Estimates for ideal, clean interfaces

Formula & Theory & Work of separation W_sep [J/m²] \\
\hline
RbH(110)/K3Bi(10-10) & ML-estimated r2SCAN+rVV10 & 0.34 \\